Machine-learning estimates for materials that may not exist (not calculations)

ML-PBEsol gives the (100) facet of VTi [Pmma, #51] a workfunction of 4.52 eV.